Output of a DFT surrogate for known or invented materials.

We ran ML-r²SCAN on hexagonal TiAu3Al2 (P6_3/mmc) and found that its ħω_p is 3.3 eV.

When orthorhombic Mn2CuSb2Br4O4 (Cmce) is calculated with ML-r2SCAN+U+rVV10, the effective hole mass is 6 m₀.

When a neutral O vacancy defect (Vac(O)) in cubic Ti7NaO8 (Fm-3m) (O-rich) is calculated with ML-r²SCAN, the defect formation energy is 5.6 eV.

We ran ML-r2SCAN+rVV10 with HSE06 band edges on the RuAl(110)/1L MoSe2 junction (remark: this method failed a lab check) and found that its electron barrier height is 0.8 eV.